Learned estimates of DFT results for materials that may not exist (not calculations):

[ML-r²SCAN] SrTl4Se3 [No. 140], (3 1 0) surface: specific surface energy = 0.3 J m⁻²
[ML-r²SCAN] Ga7Te10 [No. 155] (remark: without LO-TO splitting): top zone-centre optical mode = 247 1/cm
[ML-r²SCAN] AcRbSiO4 [No. 11], for T = 300 K: isotopically pure lattice thermal conductivity = 1.5 W/mK
[ML-r²SCAN+rVV10] Os(10-10)/SnS2 monolayer contact: unrelaxed work of adhesion = 6.8 J m⁻²
[ML-r²SCAN] Hf3La2K6O12 [No. 2], neutral oxygen vacancy defect, in the oxygen-rich limit: formation energy E_f = 6.6 eV
[ML-r²SCAN with HSE06's shift] amorphous Al70Zr25Si5 oxide (remark: a learned potential made the glass; this method failed a lab check): estimated optical gap E_opt from Tauc extrapolation = 5.6 eV
[an ML model of a dielectric-dependent hybrid + SOC] β-AlInxGa1−xO3 (x = 0.25)/β-Al0.75In0.5Ga0.75O3 interface, (−201) orientation, at the in-plane lattice constant of β-In0.25Ga1.75O3 (remark: this method failed a lab check): CBO (β-Al0.75In0.5Ga0.75O3 − β-AlIn0.25Ga0.75O3) = -0.3 eV
[ML-r²SCAN+rVV10 with HSE06 band edges] Au(100)/ZrS3 monolayer contact (remark: this method failed a lab check): ΦBn = 0.2 eV
[ML-r²SCAN+rVV10] K6OBr3 [No. 167]: formation enthalpy = -1.5 eV atom⁻¹
[ML-r²SCAN+rVV10 with HSE06 band edges] Ba(110)/MgF2(100) interface: ΦBn = 1.1 eV
[ML-r²SCAN with HSE06 band edges] SiGe(001) contacted by YRh (remark: this method failed a lab check): ΦBn = 0.4 eV
[ML-r²SCAN] amorphous Ga74La14B12 (remark: a learned potential made the glass; the modulus is about 15% above a fully relaxed glass's): modulus of elasticity = 71 GPa